Estimated by a model fitted to DFT

ML-estimated r2SCAN+rVV10 run on film of VRh3(100) on technetium(0001) finished: ideal work of separation (W_sep) = 5.38 J m⁻²
ML-estimated r2SCAN+rVV10 run on Fm-3m PtSn2(111) on I4/mmm Ca4As2O(001) (remark: this method failed a lab check: work of separation) finished: ideal work of separation (W_sep) = 0.83 J m⁻²
ML-estimated r2SCAN+rVV10 run on film of divanadium carbide (111) on dihafnium sulfide (10-12) finished: ideal work of separation (W_sep) = 3.98 J m⁻²
ML-estimated r2SCAN+rVV10 run on film of MgTe2O5(001) on cubic copper(I) iodide (110) finished: ideal work of separation (W_sep) = 0.26 J m⁻²